ML-r²SCAN predicts that Gd₂W₃O₁₂ (C2/c) has an average electron effective mass of 4 m_0.
ML-r²SCAN gives YIn₂₃Al₈P₃₂ (P-42m) an average electron effective mass of 0.17 m_0.
ML-r2SCAN+U predicts that Li2Mn3Si2O8 (P1) has an average electron effective mass of 0.5 m_0.
ML-r2SCAN+rVV10 gives C₁₃H₁₄N₂O₂S (P2₁) an average electron effective mass of 6 m_0.
ML-HSE06 with spin-orbit coupling where it matters, over all directions gives CdSO₄ (Pnma) an average electron effective mass of 0.5 m_0.
ML-r2SCAN+rVV10 predicts that K₃Ce₂BiTe₆ (C2/m) has an average electron effective mass of 22 m_0.
ML-r²SCAN gives Li₃Mg₅Ge₂Mo₃N₁₃ (P6₃mc) an average electron effective mass of 1.4 m_0.
ML-r2SCAN+rVV10 gives YCuSnTe₃ (P2₁/m) an average electron effective mass of 0.4 m_0.
ML-r2SCAN+rVV10 gives C₉H₁₆O (P3₁) an average electron effective mass of 3 m_0.
ML-r2SCAN+U predicts that VIn₂Fe₂F₉ (C2) has an average electron effective mass of 8 m_0.
ML-r2SCAN+rVV10 gives C₆H₉ClN₂O₆S (P2₁) an average electron effective mass of 7 m_0.
ML-r2SCAN+rVV10 gives H₃₁C₂₆Cl₅O₄ (P-1) an average electron effective mass of 13 m_0.